Rough figures, taken from calculations and perturbed at random.

Note on In on Hf's site next to Sr on Hf's site in monoclinic HfO2 (P21/c) (remark: the host may rearrange around In_Hf–Sr_Hf(0); the host may rearrange around Sr_Hf(+1)): pair binding energy for (In(Hf)-Sr(Hf))× formed from In(Hf)′ + Sr(Hf)• (positive = bound) with approximate PBE0 is 1.06 eV.
Question: For Sn on Hf's site next to W on Hf's site in monoclinic HfO2 (P21/c), what is the pair binding energy for (Sn(Hf)-W(Hf))• formed from Sn(Hf)× + W(Hf)• (positive = bound) in approximate PBE0? Answer: about -0.2 eV.
If you need the pair binding energy for (C(O)-P(Si))′ formed from C(O)′′ + P(Si)• (positive = bound) for C on O's site next to P on Si's site in alpha-quartz SiO2 (P3221) (remark: C_O–P_Si(-1) is lower with its parts further apart), approximate DFT-HSE06 gives about 2.61 eV.
Approximate DFT-r2SCAN predicts the pair binding energy for (Nb(Mo)-O(S))′ formed from Nb(Mo)′ + O(S)× (positive = bound) for a pair made of substitutional O on the S site and substitutional Nb on the Mo site in 2H-molybdenum(IV) sulfide to be 0.2 eV.
The predicted pair binding energy for (Al(Ga)-V(Zn))• formed from Al(Ga)× + V(Zn)• (positive = bound) for Al on Ga's site next to a vacancy of Zn in InGaZnO4 (P2/m, an ordered alloy) (remark: the host may rearrange around Al_Ga–v_Zn(+1); a lower state of Al_Ga–v_Zn(+1) may be missing; Al_Ga–v_Zn can rearrange into a lower defect; the host may rearrange around v_Zn(+1); a lower state of v_Zn(+1) may be missing), using approximate DFT-r2SCAN, is about 0.09 eV.
In the case of a pair made of the Si vacancy and substitutional Sn on the Si site in α-quartz silicon dioxide (remark: Sn_Si–v_Si(0) may not be converged; Sn_Si–v_Si can rearrange into a lower defect), the pair binding energy for EF at the VBM (positive = bound) from approximate DFT-HSE06 is about 1.6 eV.
The approximate DFT-HSE06 prediction for the pair binding energy for (Ge(Zr)-Ti(Zr))′′ formed from Ge(Zr)′′ + Ti(Zr)× (positive = bound) of a pair made of substitutional Ti on the Zr site and substitutional Ge on the Zr site in baddeleyite (zirconium oxide) is about -0.2 eV.
The approximate DFT-HSE06 number for the pair binding energy for (N(O)-Ti(Hf))× formed from N(O)× + Ti(Hf)× (positive = bound) of a pair made of substitutional Ti on the Hf site and substitutional N on the O site in zircon-type hafnium orthosilicate is about 0.2 eV.
We report the approximate DFT-HSE06 pair binding energy for (Al(Si)-Oᵢ)′′′ formed from Al(Si)′ + Oᵢ′′ (positive = bound) for a pair made of the O interstitial and substitutional Al on the Si site in β-silicon nitride (P6₃/m, hexagonal) (remark: the host may rearrange around Al_Si–O_i(-3); the host may rearrange around O_i(-2)) as -0.28 eV.
We consider P on N's site next to a vacancy of N in wurtzite GaN (P63mc), for which the approximate DFT-r2SCAN pair binding energy for (P(N)-V(N))′ formed from P(N)× + V(N)′ (positive = bound) is 0.54 eV.
The pair binding energy for (O(P)-V(In))× formed from O(P)• + V(In)′ (positive = bound) obtained with approximate DFT-r2SCAN for O on P's site next to a vacancy of In in zinc-blende InP (F-43m) (remark: O_P–v_In can rearrange into a lower defect; v_In can rearrange into a lower defect) is about 1.0 eV.
Note on a pair made of substitutional Sc on the Hf site and substitutional N on the O site in HZO (HfZrO₄) (Pc, monoclinic, alloy with ordered site occupancy): pair binding energy for (N(O)-Sc(Hf))••• formed from N(O)•••• + Sc(Hf)′ (positive = bound) with approximate DFT-r2SCAN is about 1.61 eV.
The short answer is that the approximate DFT-HSE06 pair binding energy for (N(O)-Zn(Al))•• formed from N(O)•• + Zn(Al)× (positive = bound) for a pair made of substitutional Zn on the Al site and substitutional N on the O site in α-aluminium oxide is 2.26 eV.
